Crystal	Space group	Theory	Remark	Result
La0.5Y0.5InO3/SrZr0.75Ti0.25O3 interface, coherently strained to (001)-oriented BaHf0.5Sn0.5O3	-	an ML model of a dielectric-dependent hybrid+SOC	this method failed a lab check	barrier height for holes going from La0.5Y0.5InO3 to SrZr0.75Ti0.25O3 0.27 eV
rhombohedral potassium rubidium bismuth chloride (K2RbBiCl6)	R3	ML-HSE	-	estimated bandgap 5.15 eV
monoclinic neodymium rhenium boride (Nd2Re3B6)	C2/c	ML-GGA-PBEsol	-	bulk modulus 221 GPa
triclinic scandium titanium oxide (Sc2TiO5)	P1	ML-HSE	-	ε_inf 4.16